None of the values below was calculated or measured; each is a machine-learned estimate of what the named method would yield. Some random noise has been added.

Q: What is the ML-estimated r2SCAN relaxed adhesion energy (work per area to split the interface, minimized over which surface keeps the impurity) for the interface between Ni(111) and AlN(10-10) containing 0.58 ML of P (remark: not checked against measurements)? A: 1.0 J/m².
For a system consisting of a single Mo interstitial at the Si(110) face beneath a layer of NiB (relaxed from COD 9008947) (remark: an idealized interface), the ML-estimated r2SCAN segregation energy (best interface site versus semiconductor bulk, negative values favour pile-up) is about -2.6 eV.
Within ML-estimated HSE06, the binding energy E$_{b}$ (energy released on pairing) for neutral pair from neutral constituents for $\mathrm{Zr_{i}}$-$\mathrm{H_{Ge}}$ in zinc-blende SiGe (modeled as an ordered alloy) comes to 2.8 eV.
Result for a vacancy whose nearest neighbours include one N and one Sn in silicon-I, ML-estimated HSE06 level, overall cluster binding energy (all species neutral, positive when more stable than the fully separated parts): about 3.3 eV.
In this work, the E_bind for neutral defects (isolated defects minus complex) for a silver–palladium defect pair (Agᵢ–Pdᵢ) in zinc-blende Si₀.₅Ge₀.₅ (F-43m, atomically ordered alloy) at the ML-estimated HSE06 level is 0.52 eV.
With the ML-estimated HSE06 functional, the association energy (neutral pair from neutral constituents, > 0 is attractive) for the S interstitial neighboring the F interstitial (S$_\text{i}$–F$_\text{i}$) in silicon-I works out to 1.4 eV.
